formula	space group	system	method	result
magnesium tin boride (Mg4SnB2)	C2/m	(11-2) facet	ML-DFT (r2SCAN)	DFT-r2SCAN adsorption energy of atomic hydrogen -0.5 eV
Bi4TeS2	R-3m	(0001) surface	an ML model of the study of adsorption in HSE06+D4 (starting from r2SCAN's structures)	ΔE_O* (HSE06+D4) 1.8 eV
Li3Ag3In intermetallic	R3m	(0001) facet	ML-DFT (r2SCAN)	DFT-r2SCAN adsorption energy of atomic hydrogen -0.1 eV
TiV	P63/mmc	(10-10) surface	ML-RPBE	energy of sulfur adsorption with the revised Perdew–Burke–Ernzerhof (RPBE) functional -3.4 eV
ScRuTi intermetallic	Pnma	(001) facet	ML-BEEF-vdW, on RPBE's structures	E_ads(N) from BEEF-vdW -2.0 eV
ZrScU3P4Ru6	Fm-3m	(311) surface	an ML model of the study of adsorption in HSE06+D4 (starting from r2SCAN's structures)	energy of adsorption of CO from the D4-corrected HSE06 hybrid functional -2.5 eV
TbCo9Si4	I4/mcm	(110) surface	ML-RPBE	energy of chlorine adsorption with the revised Perdew–Burke–Ernzerhof (RPBE) functional -1.9 eV
HfMnCN	R3m	(10-14) facet	ML-RPBE	adsorption energy of OH calculated with the RPBE functional -0.8 eV
Te5Pd	Cmmm	(131) facet	an ML model of the study of adsorption in HSE06+D4 (starting from r2SCAN's structures)	energy of adsorption of CO from the D4-corrected HSE06 hybrid functional -0.4 eV
La3BiAsO	P21/m	(001) facet	ML-RPBE	energy of nitrogen adsorption with the revised Perdew–Burke–Ernzerhof (RPBE) functional -0.9 eV
zirconium cobalt arsenide (ZrCo6As4)	P-6m2	(11-20) facet	ML-RPBE	adsorption energy of CO calculated with the RPBE functional -2.0 eV
Sc6ThSi4S3	R3	(12-32) facet	ML-RPBE	energy of nitrogen adsorption with the revised Perdew–Burke–Ernzerhof (RPBE) functional -0.9 eV
sodium platinum sulfide (NaPt4S8)	R-3m	(11-20) facet	ML-RPBE	energy of hydrogen adsorption with the revised Perdew–Burke–Ernzerhof (RPBE) functional -0.5 eV
zirconium gallium carbide (Zr5Ga3C)	P63/mcm	(10-10) facet	ML-DFT (r2SCAN)	DFT-r2SCAN adsorption energy of atomic oxygen -2.7 eV
CaAu intermetallic	P-1	(100) facet	an ML model of the study of adsorption in HSE06+D4 (starting from r2SCAN's structures)	ΔE_H* (HSE06+D4) -0.4 eV
barium scandium titanium oxide (BaSc2TiO6)	C2/c	(001) facet	ML-RPBE	adsorption energy of CO calculated with the RPBE functional -0.2 eV
HgBe4Te4S	R3m	(0001) facet	ML-RPBE	energy of sulfur adsorption with the revised Perdew–Burke–Ernzerhof (RPBE) functional 0.6 eV
YbTi2Mn4 intermetallic	I4/mmm	(112) facet	ML-RPBE	energy of nitrogen adsorption with the revised Perdew–Burke–Ernzerhof (RPBE) functional -2.1 eV
MoNi2Ir intermetallic	Pnma	(101) facet	ML-DFT (r2SCAN)	DFT-r2SCAN adsorption energy of atomic hydrogen -0.8 eV
Mn2NbGa intermetallic	Cmcm	(011) facet	ML-RPBE	adsorption energy of OH calculated with the RPBE functional -1.2 eV
RbCoNp2S4	Cmcm	(010) surface	ML-DFT (r2SCAN)	DFT-r2SCAN adsorption energy of atomic hydrogen 0.5 eV
BaSrO2	Pnma	(012) surface	ML-DFT (r2SCAN)	E_ads of CO (r2SCAN) -0.9 eV
calcium aluminum germanide (Ca2Al3Ge)	Pmm2	(132) facet	ML-RPBE	energy of hydrogen adsorption with the revised Perdew–Burke–Ernzerhof (RPBE) functional -0.4 eV
strontium nickel arsenide (Sr2NiAs2)	C2/m	(001) facet	an ML model of the study of adsorption in HSE06 (starting from r2SCAN+rVV10's structures)	energy of hydrogen adsorption with the Heyd–Scuseria–Ernzerhof (HSE06) functional -0.1 eV
W4ReSi10	I4/mmm	(101) surface	ML-RPBE	energy of nitrogen adsorption with the revised Perdew–Burke–Ernzerhof (RPBE) functional -0.5 eV
yttrium cobalt silicide (YCoSi)	Pnma	(101) facet	ML-DFT (r2SCAN)	DFT-r2SCAN adsorption energy of atomic hydrogen -1.1 eV
NdCuIn intermetallic	P-62m	(10-10) facet	ML-DFT (r2SCAN)	E_ads of OOH (r2SCAN) 1.4 eV
BaY2Mg2C3	Cm	(11-1) surface	ML-RPBE	energy of sulfur adsorption with the revised Perdew–Burke–Ernzerhof (RPBE) functional -2.8 eV
manganese aluminum germanide (Mn4Al3Ge)	P4/mmm	(104) facet	ML-RPBE	energy of oxygen adsorption with the revised Perdew–Burke–Ernzerhof (RPBE) functional -0.9 eV
Cr3Te4Se2	Cm	(010) surface	ML-DFT (r2SCAN)	DFT-r2SCAN adsorption energy of atomic nitrogen 0.9 eV
Y5Au2Sb	I4/mcm	(111) surface	ML-RPBE	energy of nitrogen adsorption with the revised Perdew–Burke–Ernzerhof (RPBE) functional -2.5 eV
BaPd4As6	C2/c	(11-1) surface	ML-RPBE	adsorption energy of CO calculated with the RPBE functional -0.7 eV